Q: What does ML-r²SCAN give for the (001) monoclinic Ca4SnS5 surface (C2/m, monoclinic)?
A: The ionization potential is 5.0 eV.

Q: What does ML-HSE06 give for the (20-1) monoclinic Ba2Cd2As3 surface (C2/m, monoclinic) (from the bulk band edges)?
A: The ionization potential is 2.8 eV.

Task: estimate the ML-r²SCAN with HSE06 band edges result for interstitial Ge in CuGeO3 (Cm) (remark: further charges may be stable).
Answer: transition level above valence band (+1/0) 2.8 eV

Q: What does ML-r²SCAN give for the InAlAs2(001)–Er5Ga3 interface?
A: The interface energy is -1.3 J/m².

Q: What does ML-r²SCAN give for Sr8Ga15AlO32 (Pm)?
A: The bulk modulus is 115 GPa.

Task: estimate the ML-r²SCAN result for the InGaP2(110)–RhBi2 interface.
Answer: interface energy 0.6 J/m²

Task: estimate the ML-HSE06 result for the (110) monoclinic Mg3Ca2Si2As6 surface (C2/c, monoclinic) (from the bulk band edges).
Answer: ionization potential 4.3 eV

Q: What does ML-r²SCAN+rVV10 with HSE06 band edges give for Pb(001) in contact with MgO(001)?
A: The electron barrier is 3.9 eV.